Output of a DFT surrogate for materials that may not exist (not first-principles results)

ML-r2SCAN run on LiTa4Fe3Sn in R3 finished: modulus of elasticity in shear = 79 GPa
ML-r2SCAN run on Ba2LaZn2Sn2 in Pmmm finished: modulus of elasticity in shear = 24 GPa
ML-r2SCAN run on Mg3ZnSe4 in Pm-3m, #221 finished: modulus of elasticity in shear = 46 GPa
ML-r2SCAN run on Zr19Sc10Mo3N26 in Cmcm, #63 finished: modulus of elasticity in shear = 154 GPa
ML-LDA run on Se2ZnBi2 in Cmc21, #36 finished: modulus of elasticity in shear = 15 GPa
ML-r2SCAN run on Ti3NiCo4 in P4/mmm finished: modulus of elasticity in shear = 89 GPa
ML-r2SCAN run on Ac2HfZrTa6O22 in Cc finished: modulus of elasticity in shear = 77 GPa
ML-r2SCAN run on TiCrP in Pnma, #62 finished: modulus of elasticity in shear = 123 GPa
ML-r2SCAN run on Mg3Pd4Sn in I4/mmm, #139 finished: modulus of elasticity in shear = 35 GPa
ML-r2SCAN run on FrCdBP2O8 in P-1 finished: modulus of elasticity in shear = 21 GPa
ML-r2SCAN run on Au4Pd3 in P3m1, #156 finished: modulus of elasticity in shear = 36 GPa
ML-r²SCAN+rVV10 run on KHf2SbS6 in C2/m finished: modulus of elasticity in shear = 18 GPa
ML-r2SCAN run on ZnFe13Mo7P11 in P21/c finished: modulus of elasticity in shear = 97 GPa
ML-r²SCAN+rVV10 run on C6H16F2P2O6SU in P-1, #2 finished: modulus of elasticity in shear = 8 GPa
ML-r²SCAN+rVV10 run on Sr6CaPb2S9 in I-4, #82 finished: modulus of elasticity in shear = 33 GPa
ML-r2SCAN run on Mo6GaSb in C2/m, #12 finished: modulus of elasticity in shear = 109 GPa
ML-r2SCAN run on BaRhBN in P4/nmm, #129 finished: modulus of elasticity in shear = 43 GPa
ML-r²SCAN+U run on Co2FeBO6 in Pnma, #62 finished: modulus of elasticity in shear = 124 GPa
ML-r2SCAN run on TiTaSi in I4/mmm, #139 finished: modulus of elasticity in shear = 70 GPa
ML-PBEsol run on AcMoNi2 in R-3m, #166 finished: modulus of elasticity in shear = 35 GPa
ML-r²SCAN+rVV10 run on Sr2ScCsS5 in Cmc21, #36 finished: modulus of elasticity in shear = 18 GPa
ML-r2SCAN run on Ba4Mg2AlGa in P2/m, #10 finished: modulus of elasticity in shear = 12 GPa
ML-r2SCAN run on Zr5CoAs6Ir7 in P-1 finished: modulus of elasticity in shear = 78 GPa
ML-r2SCAN run on Ce7Sc6Ga7Cu4 in Pnn2, #34 finished: modulus of elasticity in shear = 34 GPa